A fitted model's guesses (not first-principles results).

We ran ML-r²SCAN on a learned potential's paths on Si migration by the vacancy mechanism in ThSiO4 (P21/c) (charge: 2, path: the easiest) and found that its migration barrier Em is 2.61 eV.
When migration of the vanadium vacancy in cubic V3Si (Pm-3n) (path: the easiest) is calculated with ML-r²SCAN on a learned potential's paths, the migration barrier Em is 0.53 eV.
We ran ML-r²SCAN+rVV10 on a learned potential's paths on migration of the Mn vacancy in tetragonal CdMn2FeTe4 (I-42m) (ion charge: 1, path: the easiest) and found that its migration barrier Em is 0.82 eV.
When K migration by the vacancy mechanism in K2NiScF7 (Imm2) (charge: 1, path: the easiest) is calculated with ML-r²SCAN+U on a learned potential's paths, the migration barrier Em is 0.68 eV.
When Hg_{i} diffusion in monoclinic Ti10Zn4Hg6As5P15 (C2) (ion charge: 2, path: the easiest) is calculated with ML-HSE06 on a learned potential's paths, the migration barrier Em is 0.47 eV.
When Mg_{i} diffusion in cubic Mg3Ga2Se6 (I-43m) (ion charge: 2, path: the easiest) is calculated with ML-HSE06 on a learned potential's paths, the migration barrier Em is 0.86 eV.
When H migration by the vacancy mechanism in CeFeSnH (Pnma) (path: the easiest) is calculated with ML-r²SCAN on a learned potential's paths, the migration barrier Em is 0.91 eV.
We ran ML-r²SCAN on a learned potential's paths on migration of the Si vacancy in monoclinic ScNbSi2 (P2/c) (path: the easiest) and found that its migration barrier Em is 0.81 eV.
When migration of the Fe vacancy in tetragonal SrCe7Fe24Ni8 (P-4m2) (path: the easiest) is calculated with ML-r²SCAN on a learned potential's paths, the migration barrier Em is 0.90 eV.
We ran ML-r²SCAN on a learned potential's paths on migration of the Si vacancy in monoclinic SrBeSi5 (P21/c) (path: the easiest) and found that its migration barrier Em is 0.50 eV.
When O migration by the interstitial mechanism in YP5O14 (P1) (path: the easiest) is calculated with ML-r²SCAN on a learned potential's paths, the migration barrier Em is 1.00 eV.
We ran ML-r²SCAN+rVV10 on a learned potential's paths on Ag migration by the interstitial mechanism in AgZnInTe3 (Cm) (charge: 1, path: the easiest) and found that its migration barrier Em is 0.18 eV.
We ran ML-HSE06 on a learned potential's paths on migration of the Li vacancy in monoclinic Li2Cu(NO3)4 (P21/c) (ion charge: 1, path: the easiest) and found that its migration barrier Em is 0.61 eV.
When migration of the Ge vacancy in cubic AlGe7 (P-43m) (path: the easiest) is calculated with ML-r²SCAN on a learned potential's paths, the migration barrier Em is 0.42 eV.
We ran ML-HSE06 on a learned potential's paths on Cu migration by the interstitial mechanism in Cu2BeSiSe2S2 (C2) (charge: 1, path: the easiest) and found that its migration barrier Em is 0.17 eV.
When Ge_{i} diffusion in orthorhombic Ag3AlGe2 (Cmmm) (path: the easiest) is calculated with ML-r²SCAN on a learned potential's paths, the migration barrier Em is 0.24 eV.